monoclinic magnesium beryllium telluride (Mg₃Be₄Te₇) (P2₁, no. 4), Li substitutional on Be (Li(Be)) by ML-r2SCAN, against HSE06's band edges => deepest defect level measured from the nearest band edge 0.409 eV
SiO2 (C2/c), interstitial Ag by ML-r2SCAN, against HSE06's band edges => deepest defect level measured from the nearest band edge 1.71 eV
SrLa2Al2TiO9 (P3c1), interstitial Cu by ML-r2SCAN, against HSE06's band edges => deepest defect level measured from the nearest band edge 1.87 eV
CaBe2As2 (P-3m1), Ga on As's site by ML-r2SCAN, against HSE06's band edges => deepest defect level measured from the nearest band edge 0.484 eV
Ga2O3 (C2/m), interstitial Ag by ML-r2SCAN, against HSE06's band edges => deepest defect level measured from the nearest band edge 1.05 eV
ScZrO3 (R3c), interstitial La by ML-r2SCAN, against HSE06's band edges => deepest defect level measured from the nearest band edge 0.65 eV
triclinic barium pyrovanadate (Ba₂V₂O₇) (P1̄, no. 2), Ge substitutional on vanadium (Ge(V)) by ML-r2SCAN, against HSE06's band edges => deepest defect level measured from the nearest band edge 1.57 eV
rhombohedral bismuth aluminum telluride (Bi₃AlTe₆) (R3m, no. 160), As substitutional on Te (As(Te)) by ML-r2SCAN+rVV10, against HSE06's band edges => deepest defect level measured from the nearest band edge 0.148 eV
hexagonal barium tin oxide (BaSn₃O₄) (P6̄2c, no. 190), Sc at an interstitial site (Scᵢ) by ML-r2SCAN, against HSE06's band edges => deepest defect level measured from the nearest band edge 1.08 eV
rhombohedral bismuth scandium oxide (Bi₃ScO₆) (R3̄, no. 148), Mn substitutional on Bi (Mn(Bi)) by ML-r2SCAN, against HSE06's band edges => deepest defect level measured from the nearest band edge 1.53 eV
γ-calcium orthogermanate, Be at an interstitial site (Beᵢ) by ML-r2SCAN, against HSE06's band edges => deepest defect level measured from the nearest band edge 1.86 eV
Se (P3121), interstitial Ar by ML-r2SCAN+rVV10, against HSE06's band edges => deepest defect level measured from the nearest band edge 0.487 eV